crystal & symmetry & case & method & remark & result \\
\hline
Ca$_{3}$O$_{6}$Sc$_{2}$ & #167 & - & ML-HSE06 & - & estimated energy gap 5.42 eV \\
Hf$_{2}$Se$_{5}$ & #11 & $\mathrm{Hf_{Se}}$ defect, in the growth environment that most promotes this defect & ML-r2SCAN+rVV10 with HSE06 band edges & further charges may be stable & E$_{form}$ (E$_{F}$ at midgap) 3.23 eV \\
B$_{2}$BaO$_{6}$Si & #148 & $\mathrm{V_{Ba}}^{0}$ defect, in the barium-rich limit & ML-r2SCAN & - & defect formation energy 11.38 eV \\
Cs$_{4}$HfO$_{4}$ & #14 & - & ML-r2SCAN & - & α$_{V}$/3 at 300 K 20.3 ×10⁻⁶ K⁻¹ \\
Li3Er2Pt2WO11 & P-1 & - & ML-r2SCAN & - & m$_{h}$* 4.3 m_0 \\
Fm-3m TiN(100) on Pnma Na2S5(011) & - & - & ML-r2SCAN+rVV10 with HSE06 band edges & this method failed a lab check & φ$_{Bn}$ 1.02 eV \\
Fe(110) on MoO2(010) (tugarinovite structure) & - & - & ML-r2SCAN+rVV10 & this method failed a lab check & work of separation (WoS) 2.73 J/m^2 \\
ordered Mg$_{0.5}$Hg$_{0.5}$NiO$_{2}$ & #12 & - & ML-r2SCAN+U & without LO-TO splitting & ω$_{max}$(Γ) 578 cm-1 \\
Br$_{4}$OTaTl & #143 & - & ML-HSE06 & - & estimated energy gap 2.65 eV \\
La$_{4}$N$_{2}$PTe$_{2}$ & #12 & - & ML-HSE06 & - & estimated energy gap 0.24 eV \\
Hf$_{2}$MgO$_{5}$ & #63 & (Mg_Hf + Hf_Mg) defect complex, charge: 0 & ML-r2SCAN & - & formation energy of a pair of neighbouring anti-site defects 0.99 eV \\
Pt$_{2}$Ge contact on Si(110) & - & - & ML-r2SCAN with HSE06 band edges & this method failed a lab check & φ$_{Bn}$ 0.69 eV \\